At the ML-r2SCAN level, a dilute Ge solute in W (Im-3m) shows an E_sol relative to the pure solute element of 1.20 eV.

At the ML-r2SCAN level, a dilute Al solute in Co (P63/mmc) shows an E_sol relative to the pure solute element of -0.83 eV.

At the ML-r2SCAN level, Se in dilute solid solution in Mn (P4_132) shows an E_sol relative to the pure solute element of -0.20 eV.

At the ML-r2SCAN level, a dilute B solute in Ta (Im-3m) shows an E_sol relative to the pure solute element of 0.03 eV.